These calculated values have been blurred a little, so none is exact.

In the approximate DFT (r2SCAN) description of Ge on Si's site next to P on C's site in 4H-SiC (P63mc), the lowest energy found relative to the nearest pair (charge +1, 3.61 Å apart) is about 0.09 eV.
The approximate hybrid DFT (HSE06) number for the binding energy (positive if they attract) (between neutral defects) of the Zn–Mg complex (Zn_Ga–Mg_Ga) in cubic gallium phosphide is 1.4 eV.
Our approximate hybrid DFT (HSE06) estimate of the partition energy (inside Ge less inside Si0.25Ge0.75) for S in place of Ge or Si at the interface of Ge on Si0.25Ge0.75(001) (1.59×10¹⁴ per cm²) (remark: the alloy is an ordered stand-in) is 0.3 eV.
Checked the approximate DFT (r2SCAN) transition level above valence band (+2/+1) for the O–Si complex (O_i–Si_Hf) in ferroelectric orthorhombic hafnium oxide and got 0.0 eV.
With exchange and correlation described by approximate LDA (Quantum ESPRESSO, on a learned potential's structure, mesh ang: 32), the segregation energy per defect for a (10-13) grain boundary in ruthenium with sulfur replacing the host atom at the compressed site is about -0.87 eV.
[approximate r²SCAN+rVV10] The work of separation for RuAl(100) covered by TiAlN2(001) [rock salt (100)] is about 6.8 J/m².
Q: What is the approximate DFT (r2SCAN) partition energy (inside Si0.5Ge0.5 less inside Si) for Mg in place of Ge or Si at the interface of Si0.5Ge0.5 on Si(110) (1.19×10¹⁴ per cm²) (remark: another sort of site lies lower; the alloy is an ordered stand-in)? A: about -0.5 eV.
